ML estimates for real and hypothetical materials (not calculations):

According to ML-DD-RSH-CAM with spin-orbit coupling, BaY2Se4 in I-42d has an estimated band gap of 2.71 eV.

According to ML-HSE06 hybrid DFT, HgZn₂Be₂Te₅ in I4̄m2 has an estimated band gap of 2.03 eV.

At the ML-HSE06 hybrid DFT level, TiVGaC in P3̄m1 shows an estimated band gap of 0.00 eV.

According to ML-HSE06 hybrid DFT, Mg₂Zn₅Fe₄CoIr in F4̄3m has an estimated band gap of 0.00 eV.

At the ML-HSE06 hybrid DFT level, Li₇PS₂ in R3̄ shows an estimated band gap of 2.50 eV.

According to ML-HSE06 hybrid DFT, MgAl₂Zr₇N₁₁ in Cmce has an estimated band gap of 0.00 eV.

According to ML-HSE06 hybrid DFT, Li₄PbCO₆ in C2 has an estimated band gap of 3.31 eV.

According to ML-HSE06 hybrid DFT, NiAlSe₄ in C2/m has an estimated band gap of 0.00 eV.

At the ML-HSE06 hybrid DFT level, Li₈TiP₄ in P4₂mc shows an estimated band gap of 1.79 eV.

At the ML model of an optimally tuned hybrid with spin-orbit coupling level, Mg₂ZnCd₃O₆ in P2₁/c shows an estimated band gap of 2.64 eV.

At the ML-HSE06 with spin-orbit coupling level, CaCdAlSiAs in P3m1 shows an estimated band gap of 0.55 eV.

At the ML-HSE06 hybrid DFT level, SrGeAs₂ in C2/c shows an estimated band gap of 1.14 eV.

According to ML-HSE06 hybrid DFT, Sc₂Ti₃O₉ in C2/m has an estimated band gap of 3.56 eV.

According to ML-HSEsol, MgGa₄Te₇ in P2₁ has an estimated band gap of 1.65 eV.

At the ML-HSE06 hybrid DFT level, Y₄HgS₃O₁₆ in P2/c shows an estimated band gap of 4.16 eV.

According to ML-HSE06 hybrid DFT, Ag₂HgGeTeS₃ in P1 has an estimated band gap of 1.29 eV.

At the ML-DD-r2SCANH with spin-orbit coupling level, Zr₄WO₁₁ in P2₁/m shows an estimated band gap of 4.75 eV.

At the ML-GW (G0W0@r2SCAN) level, K3BiSe4 in Pnma shows an estimated band gap of 2.40 eV.

At the ML-HSE06 hybrid DFT level, MgAlZrTe₃ in P2₁/m shows an estimated band gap of 0.00 eV.

According to ML-HSE06 hybrid DFT, Mg₈Ni₃O₁₁ in R3̄m has an estimated band gap of 5.14 eV.

According to ML-HSE06 hybrid DFT, NaZr2N3 in P-1 has an estimated band gap of 2.47 eV.

According to ML-HSE06 hybrid DFT, K3Ca2Cl7 in Cmc21 has an estimated band gap of 6.67 eV.

At the ML-HSE06 hybrid DFT level, Nb2Al3Rh3O14 in P-421m shows an estimated band gap of 2.58 eV.

At the ML-G0W0 with spin-orbit coupling level, La₃Pr₃In₂Te₁₂ in P1 (remark: 4f levels left out) shows an estimated band gap of 1.19 eV.

According to ML-HSE06 hybrid DFT, Hf₃Si₃B₆N₂O₁₈ in P2₁/c has an estimated band gap of 5.82 eV.

According to ML-HSE06 hybrid DFT, ordered Ba₀.₅Sr₃.₅ScAgTe₃S₃ in Cm has an estimated band gap of 1.77 eV.

According to ML-DD-RSH-CAM with spin-orbit coupling, CuSbS2 in Pnma has an estimated band gap of 1.63 eV.

At the ML-HSE06 hybrid DFT level, SrCa₃Cu₃F₁₄ in P1̄ shows an estimated band gap of 5.12 eV.

At the ML-HSE06 hybrid DFT level, V₂YNiO₆ in Fmm2 shows an estimated band gap of 1.98 eV.

At the ML-HSE06 with spin-orbit coupling level, ScTiSb in I4/mmm shows an estimated band gap of 0.00 eV.

According to ML-HSE06 hybrid DFT, RhIrPd in P3̄m1 has an estimated band gap of 0.00 eV.

At the ML-HSE06 hybrid DFT level, AgMnBr₄ in C2/m shows an estimated band gap of 0.00 eV.